{"formula": "LaGaSi", "sg": "Pmma", "case": "(311) surface", "xc": "ML-r2SCAN", "work function [eV]": 3.66}
{"formula": "Cd4Te3Se", "sg": "Pmm2", "case": "Bi_{Se} defect", "xc": "an ML model of the study of a defect (r²SCAN+rVV10, against HSE06's band edges)", "remark": "further charges may be stable", "defect's formation energy in mid-gap, under the growth that favours it [eV]": 1.05}
{"formula": "Mg3CdF8", "sg": "I4/mmm", "case": "at 300 K", "xc": "ML-r2SCAN", "isotopically pure lattice thermal conductivity [W/(m K)]": 6.6}
{"formula": "Na2Se2", "sg": "P63/mmc", "case": "(10-12) surface", "xc": "ML-RPBE", "adsorption energy of CH3 by RPBE [eV]": 1.16}
{"formula": "Sc3Fe3InGa8", "sg": "Pm-3m", "xc": "ML-r2SCAN", "shear modulus [GPa]": 57}
{"formula": "Ba6Ca6Zn(CO3)13", "sg": "R3", "xc": "ML-HSE06", "estimated band gap [eV]": 6.46}
{"formula": "SrCaV2O7", "sg": "C2/c", "case": "vacancy-mediated calcium self-diffusion, ion charge: 2, path: the easiest", "xc": "ML-HSE06 on a learned potential's paths", "migration barrier [eV]": 1.39}
{"formula": "Ni2Si on GaN(10-10)", "xc": "ML-r²SCAN with HSE06 band edges", "remark": "this method failed a lab check", "electron barrier [eV]": 0.95}
{"formula": "amorphous Al73Ti14Si13 oxide", "xc": "ML-r²SCAN with HSE06's shift", "remark": "a learned potential made the glass; this method failed a lab check", "estimated Tauc gap [eV]": 4.37}
{"formula": "crystalline Zr3TiC4 on amorphous ZrO2", "xc": "ML-r2SCAN", "remark": "a learned potential made the glass", "unrelaxed work of separation [J/m²]": 2.38}
{"formula": "Cu2InBSe4", "sg": "I-4", "case": "Si_{B} defect", "xc": "ML-r²SCAN with HSE06 band edges", "remark": "further charges may be stable", "transition level above valence band (+1/0) [eV]": 1.65}
{"formula": "Fm-3m TaN(100) on Cmc21 Bi2GeO5(100)", "xc": "ML-r²SCAN+rVV10", "remark": "this method failed a lab check", "work of separation [J/m²]": 2.67}
{"formula": "Mg2Au3Gd2", "sg": "C2/m", "xc": "ML-r2SCAN", "plasma frequency [eV]": 3.40}
{"formula": "Al5O3N3", "sg": "Pmm2", "case": "(132) surface", "xc": "ML-r2SCAN", "ionization potential [eV]": 5.77}
{"formula": "SrOs2MoO6", "sg": "Cmcm", "case": "(130)-oriented surface", "xc": "ML-r2SCAN", "ionization potential [eV]": 3.71}
{"formula": "kesterite Cu2ZnGeTe4(001)/orthorhombic ZnGeN2(010)", "xc": "ML-r²SCAN+rVV10 with HSE06 band edges", "valence offset (film less substrate) [eV]": 1.67}